These calculated values have been blurred a little, so none is exact

[approximate HSE06] Hf0.5Zr0.5O2 in hafnia's polar orthorhombic form, with Hf and Zr in alternate (001) planes, nearest-neighbour pair of the Sr_Hf substitutional defect and the Ta-on-Hf substitution: binding energy (positive if they attract) (Sr_Hf(-2) + Ta_Hf(+1) → Sr_Hf–Ta_Hf(-1)) = 0.56 eV
[approximate HSE06] zinc-blende GaAs, V_As defect and N substituting for As side by side (remark: N_As–v_As can rearrange into a lower defect): ε(+1/-1) above the valence band maximum = 0.74 eV
[approximate HSE06] wurtzite AlN, Ca on Al's site next to Zn on Al's site: position of the -1/-2 level above the VBM = 2.18 eV
[approximate HSE06] monoclinic HfO2 (P21/c), complex of fluorine on the oxygen site and strontium at a hafnium site (remark: the host may rearrange around F_O–Sr_Hf(+2); a lower state of F_O–Sr_Hf(+2) may be missing; the host may rearrange around F_O–Sr_Hf(+1)): position of the +2/+1 level above the VBM = -0.14 eV
[approximate HSE06] β-Ga2O3, C_O-Ca_Ga pair: energy lowering upon pairing, C_O(-1) + Ca_Ga(-1) → C_O–Ca_Ga(-2) = -1.31 eV
[approximate r2SCAN] In0.5Ga0.5As, with In and Ga in alternate (001) planes (the real alloy is mostly random), O interstitial in charge state 0: migration barrier (within the (0 0 1) plane) = 1.7 eV
[approximate r2SCAN] ZnSe, interstitial H atoms [+1], zinc-blende: migration enthalpy (in all three dimensions) = 0.61 eV
[approximate HSE06] diamond cubic Si (Fd-3m), Sn_Si-V_Si complex: distance of the -1/-2 level below the conduction band = 0.1 eV
[approximate HSE06] hexagonal La2O3, N on the O sublattice next to the Y-on-La substitution (remark: the host may rearrange around N_O–Y_La(+2)): transition level above valence band (+2/0) = 2.05 eV
[approximate HSE06] anatase TiO2, single F atom replacing O adjacent to substitutional Al on the Ti site: binding energy, neutral complex from neutral partners = 2.98 eV
[approximate HSE06] 4H-SiC, first-neighbour pair formed by an extra H atom between lattice sites and B on the Si sublattice: ε(0/-1) measured down from the conduction band edge = -0.25 eV
[approximate r2SCAN] GaSb (F-43m), Li interstitial in charge state +1, zinc-blende: rate-limiting migration barrier (in all three dimensions) = 0.06 eV
[approximate HSE06] 2H-WSe2, nearest-neighbor pair of a W vacancy and an O_Se substitution: -1/-2 level, VBM-referenced = 0.69 eV
[approximate HSE06] wurtzite GaN, extra F atom between lattice sites immediately neighbouring Mg occupying one Ga site (remark: Mg_Ga–F_i can rearrange into a lower defect): -1/-2 level, VBM-referenced = 1.36 eV
[approximate HSE06] zinc-blende InP, Si_In-V_P complex: binding energy at E_F = the valence band's top = -0.88 eV
[approximate HSE06] β-Si3N4, Al-on-Si substitution and a single C atom replacing Si side by side: thermodynamic -1/-2 level above the valence band = 4.43 eV
[approximate HSE06] hafnon, HfSiO4, nearest-neighbor pair of a vacant oxygen site and a missing hafnium atom (remark: v_Hf(-4) may not be converged): defect-pair binding energy for v_Hf(-4) + v_O(+2) → v_Hf–v_O(-2) = 4.23 eV
[approximate r2SCAN] SnO, Ge_i [+2], tetragonal: long-range migration barrier (within the (0 0 1) plane) = 0.51 eV
[approximate HSE06] zinc-blende ZnTe, 1NN complex of a single Cl atom replacing Te with substitutional Cl on the Te site: binding energy at E_F = mid-gap = -0.16 eV
[approximate r2SCAN] fluorite CaF2, interstitially diffusing Al in the +3 charge state (remark: 2 of the search's elastic bands or relaxations gave no result, which could hide a lower path): hopping barrier for long-range diffusion (in all three dimensions) = 2 eV
[approximate HSE06] quartz (SiO2) (P3221), 1NN complex of the O vacancy with a single H interstitial: pair binding energy for a Fermi level at the conduction band's bottom = 0.52 eV
[approximate DFT-r2SCAN] TiN, vanadium–vacancy pair moving on the Ti sublattice: E_m (3D) = 4.27 eV
[approximate HSE06] monoclinic ZrO2 (P21/c), Cl on the O sublattice as a nearest neighbour of the Sc-on-Zr substitution (remark: the host may rearrange around Cl_O–Sc_Zr(+4); the host may rearrange around Cl_O(+3); the host may rearrange around Sc_Zr(+1)): complex binding energy for total charge +4 = 0.98 eV
[approximate HSE06] crystalline InGaZnO4, with Ga and Zn ordered in rows, interstitial F atom adjacent to Al substituting for Ga (remark: Al_Ga–F_i can rearrange into a lower defect; F_i can rearrange into a lower defect): defect-pair binding energy for Al_Ga(0) + F_i(-1) → Al_Ga–F_i(-1) = 0.41 eV